Surrogate-model predictions

{"formula": "film of tetragonal Hf3Ge(110) on hexagonal GaN(11-20)", "xc": "ML-estimated r2SCAN+rVV10", "remark": "this method failed a lab check: work of separation", "W_sep [J/m^2]": 3.85}